Learned estimates of DFT results for materials that may not exist (not calculations):

trigonal NiIrF6(10-12) surface in P-31c, from the bulk band edges / ML-r²SCAN / E_vac − E_VBM 7.6 eV
triclinic CuMn2IrO6 in P1, point defect V_{O}^{0}, O-rich chemical potentials / ML-r²SCAN / E_form 3.1 eV
orthorhombic ordered Mg0.5625Zn0.25Cd0.1875Te in Pmn21 / ML-r²SCAN / hole effective mass 0.9 m_0
Rb7TlTe4 in R-3m / ML-HSEsol / high-frequency relative permittivity 3.7